Formula, Symmetry, System, Method, E_vac − E_VBM [eV]
As1 I3 La2, "P-3m1, trigonal", (01-11) surface plane, ML-r2SCAN meta-GGA, 5.35